ML-r2SCAN gives the amorphous SiO2/Hf3Cr interface (remark: a learned potential made the glass; this method failed a lab check) an effective metal work function of 3.64 eV.
ML-r2SCAN gives the amorphous ZrO2/GaRe3 interface (remark: a learned potential made the glass; this method failed a lab check) an effective metal work function of 4.19 eV.
ML-r2SCAN predicts that W3Ga on amorphous Al2O3 (remark: a learned potential made the glass; this method failed a lab check) has an effective metal work function of 4.14 eV.
ML-r2SCAN gives the amorphous ZrO2/crystalline ReMoC2 interface (remark: a learned potential made the glass; this method failed a lab check) an effective metal work function of 4.25 eV.
ML-r2SCAN gives crystalline Nb3Al on amorphous ZrO2 with 2 O/nm² between them (remark: a learned potential made the glass; this method failed a lab check) an effective metal work function of 3.73 eV.
ML-r2SCAN predicts that the amorphous ZrO2/Rh3Hf interface (remark: a learned potential made the glass; this method failed a lab check) has an effective metal work function of 4.39 eV.
ML-r2SCAN gives Co3Al on amorphous SiO2 (remark: a learned potential made the glass; this method failed a lab check) an effective metal work function of 4.11 eV.
ML-r2SCAN predicts that the amorphous HfO2/crystalline Ti3V interface (remark: a learned potential made the glass; this method failed a lab check) has an effective metal work function of 3.64 eV.
ML-r2SCAN predicts that Sr3Mn on amorphous HfO2 with 7 O/nm² between them (remark: a learned potential made the glass; this method failed a lab check) has an effective metal work function of 3.35 eV.
ML-r2SCAN predicts that the amorphous ZrO2/Nb3W interface (remark: a learned potential made the glass; this method failed a lab check) has an effective metal work function of 3.92 eV.
ML-r2SCAN predicts that the amorphous ZrO2/crystalline AlW interface, with 4.5 interfacial O atoms per nm² (remark: a learned potential made the glass; this method failed a lab check) has an effective metal work function of 3.83 eV.
ML-r2SCAN predicts that the amorphous HfO2/crystalline WTiN2 interface, with 2 interfacial O atoms per nm² (remark: a learned potential made the glass; this method failed a lab check) has an effective metal work function of 4.34 eV.
ML-r2SCAN predicts that the amorphous HfSiO4/PtZn interface (remark: a learned potential made the glass; this method failed a lab check) has an effective metal work function of 4.42 eV.
ML-r2SCAN predicts that the amorphous SiO2/TiTa interface (remark: a learned potential made the glass; this method failed a lab check) has an effective metal work function of 3.86 eV.
ML-r2SCAN gives Re3Pd on amorphous ZrO2 with 2 O/nm² between them (remark: a learned potential made the glass; this method failed a lab check) an effective metal work function of 4.48 eV.
ML-r2SCAN gives the amorphous Al2O3/Zr interface (remark: a learned potential made the glass; this method failed a lab check) an effective metal work function of 3.69 eV.
ML-r2SCAN gives the amorphous HfO2/BaSi3 interface, with 4.5 interfacial O atoms per nm² (remark: a learned potential made the glass; this method failed a lab check) an effective metal work function of 3.58 eV.
ML-r2SCAN predicts that the amorphous Al2O3/Mn3Ir interface (remark: a learned potential made the glass; this method failed a lab check) has an effective metal work function of 4.51 eV.
ML-r2SCAN predicts that the amorphous HfO2/crystalline Ti3ScN4 interface, with 2 interfacial O atoms per nm² (remark: a learned potential made the glass; this method failed a lab check) has an effective metal work function of 4.33 eV.
ML-r2SCAN gives V3Os on amorphous ZrO2 (remark: a learned potential made the glass; this method failed a lab check) an effective metal work function of 4.02 eV.
ML-r2SCAN gives Zr3Ti on amorphous HfO2 (remark: a learned potential made the glass; this method failed a lab check) an effective metal work function of 3.54 eV.
ML-r2SCAN gives the amorphous SiO2/PtSi3 interface (remark: a learned potential made the glass; this method failed a lab check) an effective metal work function of 4.22 eV.
ML-r2SCAN gives the amorphous SiO2/Mg3W interface (remark: a learned potential made the glass; this method failed a lab check) an effective metal work function of 3.35 eV.
ML-r2SCAN predicts that the amorphous HfO2/Sb3Pd interface (remark: a learned potential made the glass; this method failed a lab check) has an effective metal work function of 4.72 eV.